Formula; Space group; System; Method; Remark; (+1/0) level relative to the valence band maximum [eV]
orthorhombic Al1 Ge1 O5 Sc1; Pbam, no. 55; Ge-site vacancy; ML-r²SCAN with HSE06 band edges; further charges may be stable; 1.67